According to ML-r²SCAN+rVV10, HfO$_{2}$-Sc$_{2}$O$_{3}$-ZrO$_{2}$ glass (molar ratio 47.3:21.2:31.5) (remark: a learned potential made the glass) has a Young's modulus of 143 GPa.

According to ML-r²SCAN, the point defect Vac$_{\mathrm{O}}$[0] in TiIn$_{4}$Ru$_{3}$O$_{16}$ (P2$_{1}$/c) (in the oxygen-rich limit) has a formation energy of 1.69 eV.

According to ML-r²SCAN+rVV10 with HSE06 band edges, Fd-3m C(111) on F-43m InP(111)B has a valence offset (film less substrate) of -0.49 eV.

At the ML-HSE06 level, Se$_{15}$O$_{32}$H$_{24}$ (P1) shows a predicted band gap of 4.68 eV.